Surrogate-model predictions

crystal; symmetry; system; functional; remark; result
Si3N4; -; interstitial In, q = +3, β-phase; ML-estimated r2SCAN; -; rate-limiting migration barrier 0.17 eV
4H-SiC; -; Mg substituting for C and S substituting for C side by side; ML-estimated HSE06; -; reaction energy gain for Mg_C(-2) + S_C(+2) → Mg_C–S_C(0) 1.81 eV
HfZrO4; Pc; C on Zr's site next to interstitial Fe, an ordered alloy; ML-estimated HSE06; -; binding energy at E_F = the conduction band's bottom 1.65 eV
diamond-cubic Ge; Fd-3m; first-neighbour pair formed by the O interstitial and Cr at an interstitial site; estimated HSE06; -; binding energy when E_F lies at the conduction band's bottom 0.57 eV
zinc-blende InP; -; Ca on In's site next to Si on P's site; ML-HSE06; shallow levels aren't counted; ε(0/-1) measured down from the conduction band edge 1.14 eV
alpha-SnO; -; Si on Sn's site next to Y on Sn's site; estimated HSE06; -; pair binding energy (Si_Sn(0) + Y_Sn(+1) → Si_Sn–Y_Sn(+1)) 0.18 eV
crystalline InGaZnO4, with Ga and Zn ordered in rows; -; Hf_Zn-W_Zn complex; surrogate HSE06; -; fixed-charge binding energy (q = +3) -0.42 eV
B4 ZnO; -; one P atom in place of a host Zn atom and Na substituting for Zn on neighbouring sites; ML-estimated HSE06; shallow levels aren't counted; transition level above valence band (+2/0) 2.17 eV
α-Al2O3; R-3c; complex of Cr at an interstitial site and the N-on-O substitution at nearest-neighbour separation; ML-estimated HSE06; -; pair binding energy (N_O(-1) + Cr_i(+2) → N_O–Cr_i(+1)) 2.18 eV
anatase TiO2; -; interstitial Au atom with charge +2; surrogate HSE06; -; migration barrier 1.31 eV
LiTaO3; R3c; migration of interstitial Au, rhombohedral, charge -1; ML-estimated r2SCAN; -; migration barrier 1.09 eV
zircon-type ZrSiO4; -; La_Zr-Sc_Si complex; ML-HSE06; -; binding energy of the pair in charge state +1 0.33 eV
diamond; -; sodium atom at an interstitial site beside boron at a carbon site; surrogate HSE06; -; binding energy associated with B_C(-1) + Na_i(+1) → B_C–Na_i(0) 1.25 eV
bulk hexagonal BN; -; +1 state of interstitial I atoms; ML-estimated r2SCAN; -; diffusion barrier 0.18 eV
2H-WSe2; P63/mmc; As on W's site next to Ge on W's site; ML-estimated HSE06; shallow levels aren't counted; transition level above valence band (0/-1) 0.3 eV
Si; Fd-3m; migration of interstitial N, diamond-cubic, charge 0; ML-estimated HSE06; -; migration barrier 0.94 eV